compound  space group  system  functional  result
K$_{3}$Sm$_{3}$Cl$_{4}$F$_{8}$  Pnma  at T = 300 K  ML-DFT-r2SCAN  κ$_{L}$ (isotopically pure) 0.9 W/mK
Ac$_{3}$Co$_{3}$Sn$_{6}$S$_{14}$  Cm  at T = 300 K  ML-r2SCAN+rVV10  κ$_{L}$ (isotopically pure) 0.8 W/mK
SrLaMgTaO$_{6}$  Pc  -  ML-DFT-r2SCAN  mean κ$_{lat}$ at room temperature with no phonon–isotope scattering (r2SCAN phonon BTE) 3 W/mK
KAsO3  Fd-3m  at 300 K  ML-DFT-r2SCAN  κ$_{L}$ (isotopically pure) 5 W/mK
Ca$_{2}$Zr$_{7}$O$_{16}$  R-3  -  ML-DFT-r2SCAN  mean κ$_{lat}$ at room temperature with no phonon–isotope scattering (r2SCAN phonon BTE) 5 W/mK
Li3Ga2As3  C2  temperature: 300  ML-r2SCAN+rVV10  mean κ$_{lat}$ at room temperature with no phonon–isotope scattering (r2SCAN phonon BTE) 4 W/mK
RbZnPO$_{4}$  I4$_{1}$/a  at T = 300 K  ML-DFT-r2SCAN  κ$_{L}$ (isotopically pure) 0.9 W/mK
Lu$_{2}$Be$_{2}$Si$_{4}$S$_{7}$O$_{6}$  Cmcm  at T = 300 K  ML-DFT-r2SCAN  κ$_{L}$ (isotopically pure) 2.9 W/mK
Mg$_{5}$In$_{10}$Te$_{8}$S$_{12}$  I-4  -  ML-DFT-r2SCAN  mean κ$_{lat}$ at room temperature with no phonon–isotope scattering (r2SCAN phonon BTE) 2.8 W/mK
CdRh$_{2}$Se$_{4}$  Fd-3m  temperature: 300  ML-r2SCAN+rVV10  mean κ$_{lat}$ at room temperature with no phonon–isotope scattering (r2SCAN phonon BTE) 10 W/mK
BaAgInSnSe$_{4}$  C2  at T = 300 K  ML-r2SCAN+rVV10  κ$_{L}$ (isotopically pure) 0.5 W/mK
Fe$_{5}$CoBi$_{8}$SbO$_{24}$  P2$_{1}$  at T = 300 K  ML-r2SCAN+U  κ$_{L}$ (isotopically pure) 1.4 W/mK